Formula, Symmetry, System, Theory, Result
AgAuIn₂S₄, "Fmm2, no. 42", at a temperature of 300 K, ML-DFT (r2SCAN), lattice contribution to thermal conductivity in the isotopically pure limit 1.05 W/mK
KRhCdH₆, "P312, no. 149", "(112̄2) surface plane, from the bulk band edges", ML-hybrid DFT (HSE06), IP 5.88 eV